Throughout this document, values are a machine-learned model's estimates of what the named functional would produce, not calculations or measurements. Some random noise has been added.

For a system consisting of Au(111)/MoC(10-10) with magnesium at a coverage of 1/4 ML between film and substrate (remark: not checked against measurements), the ML-DFT-r2SCAN film-substrate work of separation (including relaxation, with the impurity remaining on the surface where it is more stable) is 1.3 J m⁻².
For the S_{P}–Ba_{Ga} center in zinc-blende GaP (F-43m), the ML-DFT-HSE06 pairing energy for neutral pair from neutral constituents (positive means attraction) is 2.7 eV.
For the binding energy (positive if they attract) (between neutral defects) of interstitial H next to interstitial Ru in zinc-blende GaSb (F-43m), ML-DFT-HSE06 yields 2.5 eV.
The relaxed work of separation (impurity left on the energetically preferred surface) that ML-DFT-r2SCAN assigns to an overlayer of Mg(0001) on B-ended ScB2(11-21) with a sheet density of 8.8e14 sulfur atoms per cm² at the buried interface (remark: not checked against measurements) is 1.65 J m⁻².
The ML-r2SCAN+rVV10 value of the impurity-modified work of separation for TiN(110) coated with Ag(111), with a sheet density of 9.9e14 hydrogen atoms per cm² at the boundary (remark: this method has passed no lab check, and failed one on pairs that react) is 1.1 J m⁻².
For the binding energy Eb (neutral defects, energy released on pairing) for a Cl–Bi defect pair (Cl_{P}–Bi_{P}) in ZB indium phosphide, the ML-DFT-HSE06 value is about 0.2 eV.
Property: segregation energy (negative when the best interface site is more stable than a site inside the semiconductor); system: boron occupying one Si site placed at the NbPtSi-on-Si(001) interface (remark: an idealized interface); ML-DFT-r2SCAN value: -0.15 eV.
The short answer is that the ML-DFT-HSE06 binding energy (positive if they attract) (between neutral defects) for the Ge-Ag pair (Ge_Si–Ag_Si) in diamond cubic Si is 0.2 eV.
We consider the Ga–N complex (Ga_Si–N_i) in Si-I, for which the ML-DFT-HSE06 binding energy (positive if they attract) (between neutral defects) is 1.0 eV.
Note on the Sb(0001)-on-La2SiO5(100) interface carrying fluorine at 11.4 atoms per nm² (remark: not checked against measurements): interfacial work of separation with ML-DFT-r2SCAN is about 1.0 J m⁻².
The ML-DFT-HSE06 value of the attachment energy (one extra neutral interstitial joining a neutral cluster, positive if bound) for diamond cubic silicon containing interstitial titanium attached to a vacancy decorated with four Se on adjacent substitutional sites is 0.65 eV.
Modelling the vacancy-dopant cluster SnIn2V in Ge with ML-DFT-HSE06, one finds that the total binding energy (neutral cluster relative to all its separate neutral parts, positive if bound) is 2.7 eV.
Evaluating the best-site segregation energy (interface minus semiconductor interior) for zinc occupying one Si site at the interface that Si(001) forms with La2O3 (remark: an idealized interface; a learned potential made the glass) with ML-DFT-r2SCAN gives -0.28 eV.
If ML-DFT-r2SCAN is used for the interface between Co(0001) and tetragonal zirconia-type HfO2(001) containing a sheet density of 3.1e14 sulfur atoms per cm² (remark: not checked against measurements), the resulting relaxed work of adhesion is about 0.2 J m⁻².
For reference, the ML-DFT-HSE06 binding energy (positive if they attract) (between neutral defects) for the Ru–Se complex (Ru_Ga–Se_P) in zinc-blende GaP (#216) is about 0.1 eV.
In the ML-DFT-r2SCAN description of indium occupying one Si site placed at the WSi2 (MoSi2 type)-on-SiGe(001) interface (remark: an idealized interface), the best-site segregation energy (interface minus semiconductor interior) is -1.1 eV.
